Estimated by a model fitted to DFT

hexagonal GaN, Mn_Ga substitutional defect and a single Co interstitial on neighbouring sites | ML-HSE06 (remark: shallow levels aren't counted) | E(+1/0) − E_VBM: 1.85 eV
ferroelectric orthorhombic HfO2, C on O's site next to Sn on Hf's site | surrogate HSE06 (remark: shallow levels aren't counted) | +2/-2 level, VBM-referenced: 3.13 eV
4H-carborundum, complex formed by a vanadium-for-Si substitution and interstitial K | estimated HSE06 | E_b (energy released on pairing) for vanadium_Si⁰ + K_i⁺ -> (vanadium_Si–K_i)⁺: 0.45 eV
C [Fd-3m], Si_i^+2, diamond-cubic | estimated r2SCAN | migration barrier: 2.06 eV
theta-Al2O3, nearest-neighbour pair of Be on the Al sublattice and an extra C atom between lattice sites | surrogate HSE06 (remark: shallow levels aren't counted) | ε(-1/-2) referenced to the valence band edge: 5.64 eV
h-BN [P63/mmc], F interstitial paired with interstitial O | surrogate HSE06 | binding energy evaluated at mid-gap: 1.46 eV
TiN, Hf_N–V_N complex, rock-salt | ML-r2SCAN | migration barrier: 3.69 eV
cubic BAs, Mg on B's site next to interstitial Be | ML-estimated HSE06 (remark: shallow levels aren't counted) | transition level for 0/-1 relative to the VBM: 0.18 eV
Si2N2O [Cmc21], niobium atom occupying a silicon site next to phosphorus substituting for silicon | ML-predicted HSE06 | pair binding energy (Nb_Si(-1) + P_Si(-3) → Nb_Si–P_Si(-4)): -0.59 eV
α-quartz SiO2, Nb replacing a Si atom paired with Sr in place of one Si atom | estimated HSE06 (remark: shallow levels aren't counted) | ε(+1/0) measured down from the conduction band edge: 5.78 eV
MgO [Fm-3m], nearest-neighbour configuration of an extra Be atom between lattice sites and one P atom in place of a host O atom | ML-HSE06 | binding energy for E_F pinned at the conduction band's bottom: 0.7 eV
Cu2O [Pn-3m], V_O-Ni_i complex | estimated HSE06 | binding energy for E_F pinned at the conduction band's bottom: 0.47 eV
β-Ga2O3, nearest-neighbour configuration of an extra Li atom between lattice sites and a single Ga vacancy | surrogate HSE06 (remark: shallow levels aren't counted) | 0/-1 level relative to the VBM: 1.33 eV
zinc-blende GaP, vacancy on the phosphorus site paired with an oxygen interstitial | ML-predicted HSE06 | binding energy (positive if they attract) (between neutral defects): 1.51 eV
2H-MoS2 [P63/mmc], N_S substitutional defect and the S vacancy side by side | ML-predicted HSE06 (remark: shallow levels aren't counted) | transition level for 0/-1 relative to the VBM: 0.62 eV
ZnTe [F-43m], F hopping via vacancies, zinc-blende, on Te's site, paired with a vacancy of Te, charge +2 | surrogate r2SCAN | energy barrier for diffusion (excluding formation): 1.71 eV